Estimates from a network trained on simulations for materials that may not exist.

When Au11 Sr1 V1 (C2/m) is calculated with ML-r2SCAN, the imaginary part of the interband dielectric function at 5 eV is 5.7.